Within ML-r²SCAN, monoclinic Al₂Ge₂O₇ [No. 14] is found to have a mean lattice thermal conductivity with one isotope of each element at 300 K by the Boltzmann equation in r2SCAN of 11.1 W/(m K).